Estimates, from a fitted model

For each compound: ML-estimated thermal conductivity [W/(m K)]; ML-estimated Debye temperature [K]; ML-estimated bulk modulus [GPa]; ML-estimated volume per atom [Å³ per atom]
Bi2O15Te15W3 | 1.01 185 33.5 21.5
CrSb0.45S1.55 (P4/nmm) | 2.20 304 56 18.59
SrBa5O6 | 1.33 296 77 20.4
Ho3MgBi5 | 10.4 164 62 28.1
S0.96K0.04 | 1.66 191 10.7 25.9
KEu(MoO4)2 | 2.82 308 62 15.12
LiCuTaO4 | 3.22 427 123 10.47
GeC | 536 741 198 11.92
AlTlAg2Se3 | 0.235 148 31.8 24.9
Sr2.96Fe0.04Al2Si3O12H0.28 | 3.52 620 135 11.90
K2La4O7 | 1.75 326 74 18.07
Sr1.84Ca0.16ZnO2Cu2Se2 | 1.62 271 72 16.81
C9O7I2Sb | 2.64 177 10.0 19.58
CaAs2 | 2.04 288 45.9 22.9
Ba4TaO4F5 | 1.23 287 70 17.44
Rb6La2Ag3Cl15 | 0.416 164 21.8 30.8
ZrPIr | 7.1 377 218 15.27
Sc3CrSb6O21 | 8.8 546 177 11.76
RbCd2HPd2O5 | 2.00 275 83 14.06
SrNiP | 19.0 322 81 20.1
RbTmCdTe3 | 0.75 144 21.2 34.9
Nb4NiO8 | 2.88 498 194 11.40
Mn2Te2P3Rh3Se9 | 1.78 195 34.7 23.4
KEu3PW2O11 | 2.35 354 98 14.24